{"formula": "ordered Sn0.5Ge0.5O2", "sg": "I41md", "case": "substitutional chlorine impurity at the oxygen site (Cl_O)", "xc": "ML-HSE06", "remark": "further charges may be stable", "ε(+/0) − E_v [eV]": 3.1}
{"formula": "Mg2ZnS3", "sg": "Cc", "case": "substitutional europium impurity at the zinc site (Eu_Zn)", "xc": "ML-r²SCAN with HSE06 band edges", "remark": "further charges may be stable", "ε(+/0) − E_v [eV]": 1.3}